Values estimated by a neural network

Cs3TiF6 [Immm] by ML-r2SCAN+U -> CBM effective mass 14.6 m_e
tetragonal TiRh₅Ga₄ intermetallic [P4/mmm] by ML-r2SCAN meta-GGA -> plasma frequency 3.90 eV
InₓGa₁₋ₓAs (x = 0.375)–In₀.₃₁₂₅Al₀.₂₅Ga₀.₄₃₇₅As₀.₈₁₂₅Sb₀.₁₈₇₅ heterointerface on a (110) InP substrate by ML-HSE06 + SOC (remark: this method failed a lab check) -> valence band lineup (In₀.₃₇₅Ga₀.₆₂₅As measured from In₀.₃₁₂₅Al₀.₂₅Ga₀.₄₃₇₅As₀.₈₁₂₅Sb₀.₁₈₇₅) -0.05 eV
Zr6In2ON [I4/mmm], (101) surface by ML-r2SCAN meta-GGA -> E_vac − E_F 3.74 eV
monoclinic Pt₅Au₃Al intermetallic [C2/m] by ML-r2SCAN meta-GGA -> shear modulus G 43.5 GPa
tetragonal calcium tungsten platinum phosphide (Ca₂W₂Pt₂P₃) [I-4m2], (001) slab by ML-r2SCAN meta-GGA -> DFT-r2SCAN adsorption energy of atomic hydrogen -0.25 eV
BaCa2Bi2 [P-3m1] by ML-r2SCAN+rVV10 (remark: without LO-TO splitting) -> highest phonon wavenumber at q = 0 (without LO–TO splitting) 173 cm⁻¹
K-terminated cubic perovskite-structured KMgF₃ (001) covered by Na (110) by ML-r2SCAN+rVV10 with HSE06 band edges -> electron barrier height 2.71 eV
In₀.₁₂₅Al₀.₈₇₅P₀.₂₅Sb₀.₇₅–In₀.₅Al₀.₁₂₅Ga₀.₃₇₅As₀.₆₈₇₅Sb₀.₃₁₂₅ heterointerface on a (001) GaAs substrate by ML-HSE06 + SOC (remark: this method failed a lab check) -> conduction band lineup (In₀.₅Al₀.₁₂₅Ga₀.₃₇₅As₀.₆₈₇₅Sb₀.₃₁₂₅ measured from In₀.₁₂₅Al₀.₈₇₅P₀.₂₅Sb₀.₇₅) -0.09 eV
monoclinic YTa(NbO₄)₂(TeO₄) [Cc] by ML-r2SCAN meta-GGA -> valence-band hole effective mass 5.0 m_e
rhombohedral scandium aluminum oxide (ScAlO₃) [R3c], H interstitial by an ML model of the study of a defect (r2SCAN, against HSE06's band edges) (remark: further charges may be stable) -> ΔE_f of the defect at midgap under optimal growth conditions for its formation 1.54 eV
InAs covered by amorphous CaO by ML-r2SCAN with hybrid band edges (remark: a learned potential made the glass; this method failed a lab check) -> conduction band offset (CBO, CaO minus InAs) 2.76 eV
monoclinic SnSiTe₃ [C2/m] by ML-r2SCAN+rVV10 -> valence-band hole effective mass 0.51 m_e
tetragonal MgGeSb₂ [I-42d] by ML-HSEsol -> ε_s 13.4
triclinic LiTeOF₅ [P-1] by ML-r2SCAN meta-GGA -> bulk modulus K 17.1 GPa
hexagonal cobalt copper palladium selenide (CoCuPd₂Se₆) [P-6m2] by ML-r2SCAN meta-GGA -> bulk modulus K 79 GPa
FeGeBiO5 [P-1] by ML-r2SCAN+U (remark: without LO-TO splitting) -> highest phonon wavenumber at q = 0 (without LO–TO splitting) 817 cm⁻¹
orthorhombic SrZrO₃ (010) on top of tetragonal Ba₂OTe (001) by ML-r2SCAN+rVV10 (remark: this method failed a lab check) -> ideal work of separation (W_sep) 0.93 J m⁻²
monoclinic Ca₂₄U₂S₂₇Br₄O₄ [P2₁/c] by ML-r2SCAN meta-GGA -> bulk modulus K 51.5 GPa
Sn3Pb on amorphous ZrO2 by ML-r2SCAN meta-GGA (remark: a learned potential made the glass; this method failed a lab check) -> EWF 4.25 eV
amorphous Ni₄₇Si₃₉Nb₁₄ alloy by ML-r2SCAN meta-GGA (remark: a learned potential made the glass) -> E_form -0.42 eV atom⁻¹
a-As₃₈Sb₁₀Te₅₂ by ML-r2SCAN+rVV10 (remark: a learned potential made the glass) -> Young modulus 20.4 GPa
orthorhombic scandium titanium antimonide (Sc₃TiSb₄) [Cmmm] by ML-r2SCAN+rVV10 -> formation energy from the elements -0.97 eV atom⁻¹
tetragonal lithium iron gallium fluoride (LiFeGaF₆) [P4₂nm], (110) slab, from the bulk band edges by ML-r2SCAN+U -> valence band maximum below the vacuum level 6.26 eV
triclinic C₁₃H₉CuHf₃O₃S₂ [P-1] by ML-r2SCAN+rVV10 -> formation energy from the elements -0.56 eV atom⁻¹
cubic cobalt germanide (Co₁₉Ge₁₂) [Fm-3m] by ML-r2SCAN, quasi-harmonic to first order -> r²SCAN orientation-averaged coefficient of linear thermal expansion at 300 K 13.1 ppm/K
amorphous As29Ga14Ge14Te29S14 by ML-HSE06 hybrid DFT (remark: a learned potential made the glass) -> estimated E_gap (excl. tail states) 1.63 eV
wurtzite-derived Zn₂PN₃ (100)/cubic InP (110) interface by ML-r2SCAN+rVV10 with HSE06 band edges -> valence band lineup (Zn₂PN₃ measured from InP) -0.88 eV
monoclinic strontium iridium silicide (Sr₃Ir₄Si₂) [C2/m] by ML-r2SCAN meta-GGA -> plasma frequency 3.03 eV
Ca₀.₅Pb₀.₅Hf₀.₅Ti₀.₅O₃–SrSnO₃ heterointerface on a (001) GdYO₃ substrate by an ML model of a dielectric-dependent hybrid + SOC (remark: this method failed a lab check) -> conduction band lineup (SrSnO₃ measured from Ca₀.₅Pb₀.₅Hf₀.₅Ti₀.₅O₃) -0.70 eV
(U,B)O_x-inserted amorphous SiO₂/HfO₂ (inserted cations: 75% U, 25% B) by ML-r2SCAN meta-GGA (remark: a learned potential made the glass; this method failed a lab check; the HfO2 is largely crystalline) -> gate threshold voltage shift -0.277 V
orthorhombic lithium zinc nitride (LiZnN) [Pnma], (011) slab by ML-r2SCAN meta-GGA -> valence band maximum below the vacuum level 3.31 eV